Machine-learning estimates, not calculations

Ir(111) on WSi2(101) was studied in surrogate r²SCAN+rVV10 (remark: this method has passed no lab check, and failed one on pairs that react), where its work of separation equals 4.45 J/m². I41/a BaWO4(101) on Immm K2PtS2(001) was studied in surrogate r²SCAN+rVV10, where its work of separation equals 0.71 J/m².